{"compound": "orthorhombic Cu2GeS2Se2Zn", "space_group": "Fmm2", "system": "T/K = 300", "method": "ML-r²SCAN", "lattice thermal conductivity along the c axis [W m-1 K-1]": 7}